Properties predicted by machine learning for materials that may not exist

1. (101)-oriented triclinic Ba1 O14 P4 Rh2 surface [P$\bar{1}$]: ML-r2SCAN ionisation energy 6.02 eV
2. (111)-oriented cubic Cu1 Ga2 surface [Fm$\bar{3}$m]: ML-r2SCAN r²SCAN adsorption energy of CO -0.50 eV
3. 23.5Al$_{2}$O$_{3}$·42SiO$_{2}$·27.2HfO$_{2}$·7.4TiO$_{2}$ glass: ML-r²SCAN+rVV10 (remark: a learned potential made the glass) mass per unit volume 4.33 g/cm^3
4. tetragonal As2 Ge3 Se3 [P4/mmm]: ML-HSE06 estimated energy gap 0.00 eV